Machine-learning estimates, not calculations

- Pt(111) on top of BaZnOS(010): ML-r²SCAN+rVV10 (remark: this method failed a lab check: work of separation) ideal work of separation 1.38 J/m²
- Fm-3m La(111) on P213 PtAl(110): ML-r²SCAN+rVV10 ideal work of separation 3.19 J/m²
- Cr₃Si(111) on top of NiSi₂(111): ML-r²SCAN+rVV10 ideal work of separation 4.4 J/m²
- P63/mmc Hf(0001) on Im-3m Na(110): ML-r²SCAN+rVV10 ideal work of separation 1.28 J/m²
- monoclinic HfO₂(101̄) on top of BaBr₂(100): ML-r²SCAN+rVV10 ideal work of separation 0.79 J/m²
- CuAu₃(111) on top of GaAsO₄(0001): ML-r²SCAN+rVV10 (remark: this method failed a lab check: work of separation) ideal work of separation 1.19 J/m²
- Sn(100) on B-ended MgB2(0001) (aluminium diboride structure): ML-r²SCAN+rVV10 (remark: this method has passed no lab check, and failed one on pairs that react) ideal work of separation 2.3 J/m²
- Ir₂Si(001) on top of NbRh₃(100): ML-r²SCAN+rVV10 ideal work of separation 4.69 J/m²
- NiSi(111) on top of YbIn(110): ML-r²SCAN+rVV10 ideal work of separation 2.67 J/m²
- hexagonal YSi₂(101̄0) on top of MoC(101̄0): ML-r²SCAN+rVV10 ideal work of separation 3.52 J/m²
- MgAu(110) on top of BaCu₂Se₂(100): ML-r²SCAN+rVV10 (remark: this method failed a lab check: work of separation) ideal work of separation 1.52 J/m²
- V₂AlC(0001) on top of PdHg(101): ML-r²SCAN+rVV10 ideal work of separation 3.62 J/m²
- AgMg(110) on CdF2(111) (fluorite structure): ML-r²SCAN+rVV10 (remark: this method failed a lab check: a work of adhesion's change between two substrates) ideal work of separation 1.51 J/m²
- LaNi₂(100) on top of Os(101̄1): ML-r²SCAN+rVV10 ideal work of separation 4.3 J/m²
- Pm-3m HfRu(100) on Pmmn Cu3Al(001): ML-r²SCAN+rVV10 ideal work of separation 3.92 J/m²
- Mn₂Au(001) on top of NbTe₄(111): ML-r²SCAN+rVV10 ideal work of separation 2.03 J/m²
- Ru(0001) coating on rutile-structured MgF₂(100): ML-r²SCAN+rVV10 (remark: this method failed a lab check: a work of adhesion's change between two substrates) ideal work of separation 0.52 J/m²
- K(110) coating on ilmenite-structured MgTiO₃(0001): ML-r²SCAN+rVV10 (remark: this method failed a lab check: a work of adhesion's change between two substrates) ideal work of separation 1.04 J/m²
- VTc(110) on top of NbO(100): ML-r²SCAN+rVV10 ideal work of separation 4.68 J/m²
- P63/mmc Zn(0001) on P-31m Ta2N(0001): ML-r²SCAN+rVV10 ideal work of separation 3.47 J/m²
- LaGa₂(0001) on top of cubic ZnS(110): ML-r²SCAN+rVV10 (remark: this method failed a lab check: work of separation) ideal work of separation 1.62 J/m²
- Ni(100) on top of Rb₂PtS₂(011): ML-r²SCAN+rVV10 (remark: this method failed a lab check: work of separation) ideal work of separation 1.21 J/m²
- Bi₂SiO₅(110) on top of CaZnF₄(001): ML-r²SCAN+rVV10 ideal work of separation 0.62 J/m²
- MgBe₂N₂(0001) on top of ZnSe₂(100): ML-r²SCAN+rVV10 ideal work of separation 0.34 J/m²